Machine-learning estimates, not calculations

{"compound": "Al2O3", "system": "Zr_i [0], θ-phase", "method": "ML-predicted r2SCAN", "kinetic barrier to long-range diffusion [eV]": 0.88}